Estimated by a model fitted to DFT

When a nearest-neighbor pair of Sc replacing a Hf atom and Fe substituting for Hf in polar orthorhombic HfO2 is calculated with surrogate HSE06, the fixed-charge binding energy (q = 0) is 0.3 eV. When Na on the Hf site beside Ag on the Zr site in Hf0.5Zr0.5O2 in hafnia's polar orthorhombic form, with Hf and Zr in alternate (001) planes is calculated with surrogate HSE06, the binding energy of the neutral pair is 1.16 eV. When Ta in interstitial configuration with charge +1 in 4H-SiC is calculated with ML-HSE06, the migration enthalpy is 2.24 eV. When the interstitial N atom with charge -1 in GaP (zinc-blende) is calculated with ML-HSE06, the long-range migration barrier is 1.43 eV. When F at a site normally held by Ge immediately neighbouring a single In atom replacing Ge in germanium is calculated with ML-predicted HSE06, the binding energy (positive if they attract) (between neutral defects) is 1.98 eV. When B substituting for Y in the first coordination shell of Nb occupying one Y site in C-type Y2O3 is calculated with ML-predicted HSE06, the charge-conserving binding energy for B_Y(0) + Nb_Y(+1) → B_Y–Nb_Y(+1) is 0.64 eV. We ran ML-HSE06 on the nearest-neighbour configuration of Y occupying one Ga site and a single In atom replacing Ga in hexagonal GaN and found that its binding energy (positive if they attract) (between neutral defects) is -0.05 eV. When the Ba_Al-Ca_Al complex in α-Al2O3 is calculated with ML-estimated HSE06, the defect-pair binding energy for Ba_Al(-1) + Ca_Al(-1) → Ba_Al–Ca_Al(-2) is -0.13 eV. When substitutional Zr on the Ga site immediately neighbouring a single Mg atom replacing Ga in zinc-blende GaAs [F-43m] is calculated with ML-HSE06, the binding energy when E_F lies at the conduction band's bottom is 0.3 eV. When the C_Ga–V_Ga complex, q = -2 in β-Ga2O3 is calculated with ML-predicted r2SCAN, the energy barrier for diffusion (excluding formation) is 3.03 eV. When Fe_int carrying total charge +1 in rock-salt MgO is calculated with ML-r2SCAN, the migration barrier is 0.22 eV. When interstitial K beside Mg in place of one La atom in hexagonal La2O3 is calculated with ML-estimated HSE06, the neutral complex dissociation energy is 5.06 eV. We ran ML-predicted HSE06 on a single Te atom replacing O immediately neighbouring the Ag_Zn substitutional defect in wurtzite ZnO and found that its energy gain upon Ag_Zn(0) + Te_O(0) → Ag_Zn–Te_O(0) is 0.77 eV. When the La_Si-V_N pair in sinoite (Si2N2O) is calculated with surrogate HSE06, the association energy for La_Si(-1) + v_N(-1) → La_Si–v_N(-2) is 0.9 eV. We ran ML-HSE06 on the S_O-Se_O pair in bixbyite Sc2O3 (remark: shallow levels aren't counted) and found that its (+4/+2) level measured from the valence band maximum is 1.45 eV. When interstitial Cu next to interstitial O in rutile TiO2 is calculated with estimated HSE06 (remark: shallow levels aren't counted), the -1/-2 transition level relative to the CBM (downward) is 0.1 eV.